According to ML-r2SCAN, monoclinic Ag$_2$Si$_3$S$_6$ (C2/m) has a highest lattice vibrational frequency of 603 1/cm.

At the ML-r2SCAN+rVV10 level, hexagonal La$_3$NaGeSe$_7$ (P6$_3$) shows a highest lattice vibrational frequency of 308 1/cm.

According to ML-r2SCAN, monoclinic Zn$_2$Ti$_3$Se$_6$ (C2/m) has a highest lattice vibrational frequency of 284 1/cm.

According to ML-r2SCAN, orthorhombic LiCe$_2$IrO$_6$ (Pccm) has a highest lattice vibrational frequency of 674 1/cm.

At the ML-r2SCAN+rVV10 level, monoclinic Al$_4$Ga$_2$Te$_3$Se$_6$ (C2/m) shows a highest lattice vibrational frequency of 436 1/cm.

At the ML-r2SCAN+rVV10 level, orthorhombic KGdMnSe$_3$ (Cmcm) shows a highest lattice vibrational frequency of 258 1/cm.

According to ML-r2SCAN, orthorhombic Er$_2$S$_3$ (Pnma) has a highest lattice vibrational frequency of 351 1/cm.

At the ML-r2SCAN level, B2OS2 (P21/c) shows a highest lattice vibrational frequency of 1433 1/cm.

According to ML-r2SCAN, orthorhombic Sc$_6$InSi$_2$ (Fmm2) has a highest lattice vibrational frequency of 337 1/cm.

According to ML-r2SCAN+rVV10, InOCl (Pnma) has a highest lattice vibrational frequency of 635 1/cm.

At the ML-r2SCAN level, cubic Rh$_2$Sb (Fm$\bar{3}$m) shows a highest lattice vibrational frequency of 237 1/cm.

At the ML-r2SCAN+U level, triclinic CoBi(BO$_3$)$_2$ (P$\bar{1}$) shows a highest lattice vibrational frequency of 1394 1/cm.

According to ML-r2SCAN, orthorhombic CaZnSnO$_4$ (Imma) has a highest lattice vibrational frequency of 666 1/cm.

At the ML-r2SCAN level, cubic TiRuPtAl (F$\bar{4}$3m) shows a highest lattice vibrational frequency of 350 1/cm.

According to ML-r2SCAN+rVV10, tetragonal BaLa$_2$MnS$_5$ (I4/mcm) has a highest lattice vibrational frequency of 400 1/cm.

According to ML-r2SCAN+rVV10, monoclinic C$_{10}$H$_{10}$N$_2$S$_6$Zn (C2/c) has a highest lattice vibrational frequency of 3250 1/cm.